ML-r²SCAN with HSE06 band edges gives Zn on Mg's site in Zn3MgSe4 (I-42m) (in the growth that favours it most) (remark: further charges may be stable) a ΔH_f (E_F = E_VBM + E_g/2) of 0.0 eV. ML-r²SCAN+rVV10 predicts that NiAs(10-10) with a Cr(110) overlayer (remark: this method failed a lab check) has a work per unit area to separate the interface into two free surfaces of 3.1 J m⁻². an ML model of a dielectric-dependent hybrid+SOC gives the PbTiO3/PbTi0.5Ge0.5O3 interface, coherently strained to (001)-oriented PrScO3 (remark: this method failed a lab check) a ΔE_v (PbTiO3 relative to PbTi0.5Ge0.5O3) of 0.1 eV. ML-r2SCAN predicts that Sr9LaNi5O20 (Cmmm) has a formation enthalpy of -2.3 eV/atom. ML-r2SCAN gives the (001) Ca2MoN3 surface (Immm, no. 71) a work function Φ of 2.1 eV. ML-r2SCAN gives ZrNb7Te14Au4Se2 (C2/m, no. 12) a predicted VBM–CBM gap of 0.0 eV. ML-r²SCAN with HSE06's shift gives melt-quenched amorphous 58.2SiO2–22La2O3–19.9Al2O3 (mol%) (remark: a learned potential made the glass; this method failed a lab check) a predicted Tauc-plot optical bandgap of 6.4 eV. ML-r²SCAN with HSE06 band edges gives AlGaN2(10-10) with a RhO2 overlayer (remark: this method failed a lab check) a Φ_Bn of 2.6 eV.